Properties predicted by machine learning for materials that may not exist (not first-principles results)

compound, symmetry, case, theory, remark, result
monoclinic Cs₂WO₄ (cesium tungstate), "C2, No. 5", -, "an ML model of a calculation of effective masses (r²SCAN on HSE06's structure, without spin-orbit coupling)", -, mean hole effective mass mh* 12.2 m_0
trigonal AsGeH, "P3m1, No. 156", -, ML-HSE06, -, high-frequency dielectric constant ε∞ 8.7
rhombohedral AgBS₂, "R3̄c, No. 167", "(0001) facet, from the bulk band edges", ML-HSE06, -, ionization potential 6.30 eV
"HfGa₃–Si (110) interface, with segregated As", -, -, ML-r2SCAN, -, interface energy per unit area 0.91 J m-2
Gd₃NbO₇ (100) deposited on Na₂Te (110), -, -, ML-r²SCAN+rVV10 with HSE06 band edges, 4f levels left out, valence band discontinuity ΔEv (positive if higher in Gd₃NbO₇) -2.18 eV
Xe (100)/YPd₃ (111), -, -, ML-r²SCAN+rVV10, this method failed a lab check, ideal work of separation 0.35 J m-2
Ga2NiIrSe6, P21/c, -, ML-r²SCAN+U, -, hole eff. mass 1.96 m_0
cubic AlF₆Mg, "P2₁3, No. 198", -, ML-r²SCAN+U, without LO-TO splitting, highest phonon wavenumber at q = 0 (without LO–TO splitting) 638 cm-1
orthorhombic AsGaS₃, "Fddd, No. 70", -, ML-HSE06+D3, -, estimated Eg 1.83 eV
bilayer VTe2, -, -, ML-r²SCAN+rVV10, this method failed a lab check, W_sep 0.361 J m-2
"amorphous SiO₂/HfO₂ with a mixed-oxide dipole layer (75% Ca, 25% Sm)", -, -, ML-r2SCAN, a learned potential made the glass; this method failed a lab check; the HfO2 is largely crystalline, threshold voltage shift ΔVth -0.793 V
AsSbSe glass (atomic ratio As:Sb:Se = 20:33:47), -, -, ML-HSE06, a learned potential made the glass, estimated band gap excluding tail states 1.74 eV
YNiSb (100) deposited on Ag₂ZnSnS₄ (103), -, -, ML-r²SCAN+rVV10 with HSE06 band edges, -, valence band discontinuity ΔEv (positive if higher in YNiSb) 0.89 eV
"BaAg₂ (011)/Cu (111), fit 2", -, -, ML-r²SCAN+rVV10, this method failed a lab check, ideal work of separation 1.74 J m-2
monoclinic GaK₆Sb₄Tl, "P2₁/m, No. 11", temperature: 300, ML-r2SCAN, -, "isotropic average of the lattice thermal conductivity tensor at 300 K without isotopic disorder (phonon Boltzmann equation, r2SCAN meta-GGA) 0.36 W/(m K)"
triclinic C₆H₈AgIN₂, "P1̄, No. 2", -, ML-r2SCAN, -, "isotropic average of the lattice thermal conductivity tensor at 300 K without isotopic disorder (phonon Boltzmann equation, r2SCAN meta-GGA) 0.93 W/(m K)"
RbLuS₂ (0001)/GeSb₂Te₄ (0001), -, -, ML-r²SCAN+rVV10, this method failed a lab check, ideal work of separation 0.26 J m-2
TaV₂–3C-SiC (110) interface, -, -, ML-r²SCAN with HSE06 band edges, this method failed a lab check, n-type Schottky barrier height 0.36 eV
orthorhombic BiCl₆Er, "Amm2, No. 38", -, ML-r2SCAN, -, elastic shear modulus 12.7 GPa
orthorhombic Na₂PtS₂, "Cmc2₁, No. 36", temperature: 300, ML-r2SCAN, -, "isotropic average of the lattice thermal conductivity tensor at 300 K without isotopic disorder (phonon Boltzmann equation, r2SCAN meta-GGA) 2.89 W/(m K)"
Pd3Bi2As, Cmc21, (310) surface, ML-r2SCAN, -, work function Φ 4.34 eV
ML MoSSe (S side down) on a HfTe₂ electrode, -, -, ML-r²SCAN+rVV10, -, energy per unit area to separate the interface into unrelaxed slabs 0.26 J m-2
MnSb (101̄0)/RuGe (110) contact, -, -, ML-r²SCAN+rVV10 with HSE06 band edges, this method failed a lab check, n-type Schottky barrier height 0.37 eV
tetragonal BaNd₂O₅Pt, "P4/mbm, No. 127", -, ML-r2SCAN, -, high-frequency dielectric constant ε∞ 5.20